Rough figures, taken from calculations and perturbed at random.

The predicted vacancy formation energy for the zirconium–vacancy pair moving on the silver sublattice in Ag (Fm-3m, fcc), using approximate DFT-r2SCAN, is 0.52 eV.
The vacancy formation energy for the manganese–vacancy pair moving on the rhodium sublattice in Rh (Fm-3m, fcc), according to approximate DFT-r2SCAN, is about 1.53 eV.
What does approximate DFT-r2SCAN give for the vacancy formation energy of Cr migration by the vacancy mechanism in Cu (Fm-3m, fcc, on Cu's site, paired with a vacancy of Cu)? 1.02 eV.
For vanadium migration by the vacancy mechanism in Nb (Im-3m, bcc, on Nb's site, paired with a vacancy of Nb), the vacancy formation energy expected from approximate DFT-r2SCAN is 2.92 eV.
We consider the ruthenium–vacancy pair moving on the titanium sublattice in Ti (P6_3/mmc, hcp), for which the approximate DFT-r2SCAN vacancy formation energy is about 2.34 eV.
Within approximate DFT-r2SCAN, the vacancy formation energy for Al migration by the vacancy mechanism in Ag (Fm-3m, fcc, on Ag's site, paired with a vacancy of Ag) comes to about 0.91 eV.
Applied to the cobalt–vacancy pair moving on the tungsten sublattice in W (Im-3m, bcc), approximate DFT-r2SCAN gives the vacancy formation energy as 3.8 eV.
With approximate DFT-r2SCAN, the vacancy formation energy for Zr migration by the vacancy mechanism in Al (Fm-3m, fcc, on Al's site, paired with a vacancy of Al) is about 0.89 eV.
The approximate DFT-r2SCAN prediction for the vacancy formation energy of the nickel–vacancy pair moving on the ruthenium sublattice in Ru (P6_3/mmc, hcp) is about 3.45 eV.
System: Mo migration by the vacancy mechanism in Ti (P63/mmc, hcp, on Ti's site, paired with a vacancy of Ti); functional: approximate DFT-r2SCAN; vacancy formation energy: 2.13 eV.
